- Ca1 Fe1 Lu1 O4 [P4/nmm]: ML-r2SCAN+U ΔHf -2.9 eV atom⁻¹
- Mg6 Ni5 Zn1 [Cmmm]: ML-r²SCAN ΔHf -0.1 eV atom⁻¹
- Y3Ni4Ga4C3 [I4/mmm], Ga and Ni on each other's sites, charge: 0: ML-r²SCAN ΔE for site exchange of a nearby atom pair 1.4 eV
- Cmcm Pd3Te2(010) on R-3m RbNdSe2(10-11): ML-r2SCAN+rVV10 with HSE06 band edges (remark: this method failed a lab check; 4f levels left out) φBn 1.1 eV
- tetragonal MnO2(101) grown on cubic Li2Se(111): ML-r2SCAN+rVV10 with HSE06 band edges valence-band edge of the film above that of the substrate -1.2 eV
- Ir2 Mg1 O5 [Cmcm]: ML-r²SCAN ΔHf -1.3 eV atom⁻¹
- Na2(SH)I [P21/m]: ML-r²SCAN shear modulus G 8 GPa
- cubic LiCl(100) grown on cubic GaN(110): ML-r2SCAN+rVV10 (remark: this method failed a lab check) work of separation 0.7 J m⁻²
- amorphous Al44Si42La14 oxide: ML-r2SCAN+rVV10 (remark: a learned potential made the glass) Young's modulus 89 GPa
- thortveitite-type cadmium pyrovanadate(110) slab: ML-RPBE H adsorption energy (RPBE) 0.0 eV
- Os2 Pt1 Th1(110) slab [Cmcm]: ML-r²SCAN electron work function 3.5 eV
- amorphous In59Zn26Ga15 oxide: ML-r²SCAN (remark: a learned potential made the glass) ε(0) 15